# Neural-network predictions for possibly hypothetical materials

NaNbO3/NaNbO3 heterostructure (substrate: AgTaO3(001))
functional: an ML model of a dielectric-dependent hybrid+SOC
remark: this method failed a lab check
conduction band offset Ec(second layer) − Ec(first layer): 0.0 eV

β-AlGa0.75In0.25O3/β-Al0.5In0.25Ga1.25O3 heterostructure (substrate: β-Al1.5In0.25Ga0.25O3(001))
functional: an ML model of a dielectric-dependent hybrid+SOC
remark: this method failed a lab check
conduction band offset Ec(second layer) − Ec(first layer): -0.4 eV

β-Ga1.75In0.25O3/β-AlGa0.5In0.5O3 heterostructure (substrate: β-Al1.25In0.25Ga0.5O3(−201))
functional: an ML model of a dielectric-dependent hybrid+SOC
remark: this method failed a lab check
conduction band offset Ec(second layer) − Ec(first layer): 0.3 eV

Sr0.5Ca0.5Zr0.5Ti0.5O3/Sr0.5Pb0.5TiO3 on SrHf0.75Ti0.25O3(001)
functional: an ML model of a dielectric-dependent hybrid+SOC
remark: this method failed a lab check
conduction band offset Ec(second layer) − Ec(first layer): -0.8 eV

PbSnO3/KNbO3 heterostructure (substrate: LaScO3(001))
functional: an ML model of a dielectric-dependent hybrid+SOC
remark: this method failed a lab check
conduction band offset Ec(second layer) − Ec(first layer): -0.6 eV

KNbO3/NaTaO3 heterostructure (substrate: K0.5Ag0.5SbO3(001))
functional: an ML model of a dielectric-dependent hybrid+SOC
remark: this method failed a lab check
conduction band offset Ec(second layer) − Ec(first layer): 1.1 eV

PbTi0.75Hf0.25O3/CaSnO3 heterostructure (substrate: CaZrO3(001))
functional: an ML model of a dielectric-dependent hybrid+SOC
remark: this method failed a lab check
conduction band offset Ec(second layer) − Ec(first layer): 0.5 eV

AgNbO3/BiSc0.75Al0.25O3 heterostructure (substrate: K0.5Ag0.5Nb0.75Sb0.25O3(001))
functional: an ML model of a dielectric-dependent hybrid+SOC
remark: this method failed a lab check
conduction band offset Ec(second layer) − Ec(first layer): 1.2 eV

β-Ga1.5In0.5O3/β-In0.5Al0.5GaO3 heterostructure (substrate: β-Al1.5In0.5O3(010))
functional: an ML model of a dielectric-dependent hybrid+SOC
remark: this method failed a lab check
conduction band offset Ec(second layer) − Ec(first layer): 0.4 eV

Ag0.5K0.5NbO3/KNb0.5Ta0.5O3 heterostructure (substrate: SrTiO3(001))
functional: an ML model of a dielectric-dependent hybrid+SOC
remark: this method failed a lab check
conduction band offset Ec(second layer) − Ec(first layer): 0.2 eV

Y0.5Bi0.5Al0.25In0.75O3/NaSbO3 heterostructure (substrate: PbSnO3(001))
functional: an ML model of a dielectric-dependent hybrid+SOC
remark: this method failed a lab check
conduction band offset Ec(second layer) − Ec(first layer): -2.6 eV

K0.5Na0.5Ta0.5Nb0.5O3/Pb0.5Ba0.5TiO3 heterostructure (substrate: CaHfO3(001))
functional: an ML model of a dielectric-dependent hybrid+SOC
remark: this method failed a lab check
conduction band offset Ec(second layer) − Ec(first layer): 0.0 eV